| formula | method | remark | effective work function [eV] |
|---|---|---|---|
| hafnium silicate with an Au3Ti overlayer | ML-DFT-r2SCAN | a learned potential made the glass; this method failed a lab check | 4.4 |